Estimates, from a fitted model

Columns: ML-estimated mean atomic volume [Å³]; ML-estimated melting temperature [K]
NaVZnO4 13.36, 1135
CaHo9ZrBO18 13.51, 2300
Rb4Zn3F10 (Cmce) 15.48, 1026
CsYCdO3 (Cmcm, no. 63) 17.72, 1651
CuCaSi1.92In0.08 (Pnma) 18.26, 1291
LiB0.03H2Au2.97O5F2 (P21/c, no. 14) 11.83, 700
CePd3Ga7 16.96, 1178
NaPr2ReO6 13.11, 1848
antimony pentabromide 36.6, 317
LiIn2Ni 16.14, 1100
H11Sb2C9O 11.91, 435
Ba3As6N8O6 15.66, 1186
AgH7SN6O2F5 10.81, 357
Rb4Ni3F10 14.78, 1282
CsRbSe 42.5, 937
Ba0.88Ca0.12TiO3 12.71, 1837
NaTl2CrF6 (Fm-3m, no. 225) 15.15, 1081
RhB2 8.92, 1771
MgZrH8As2O12 10.52, 834
TbRu3P2 15.08, 2020
Fe6H12C4N2O13 10.07, 798
C8H5CuS3Se2 14.60, 578
CoSi4 13.98, 1267
Ti3Br7 26.7, 947
Dy2Mg2S2O3 15.70, 2012
CsBi(SO4)2 15.70, 998
IrH4PbF6O2 11.51, 568
HoGeFeO5 11.99, 1712
NaV3Mo2As3O18 13.32, 1036
KZn6Al3H42S2O38 9.10, 643
SrH12SnP6O12 12.46, 635
Zr3Te4Br 27.5, 1631